Rough figures, taken from calculations and perturbed at random

crystal & case & theory & result \\
\hline
wurtzite GaN & Be on Ga's site next to Si on Ga's site & approximate HSE06 & energy lowering upon pairing, Be_Ga(-1) + Si_Ga(+1) → Be_Ga–Si_Ga(0) 0.79 eV \\
3C-SiC & substitutional O on the C sublattice next to a H_i interstitial & approximate HSE06 & pair binding energy (O_C(+2) + H_i(+1) → O_C–H_i(+3)) -0.66 eV \\